Machine-learning estimates, not calculations

When La substituting for Hf directly beside As substituting for O in monoclinic HfO2 (P21/c) is calculated with ML-estimated HSE06, the binding energy for As_O(+3) + La_Hf(-1) → As_O–La_Hf(+2) is 1.31 eV.